Machine-learning estimates, not calculations

{"formula": "monoclinic ZrO2", "sg": "P21/c", "case": "Mg_Zr-Be_i pair", "xc": "ML-estimated HSE06", "remark": "shallow levels aren't counted", "position of the 0/-2 level above the VBM [eV]": 4.85}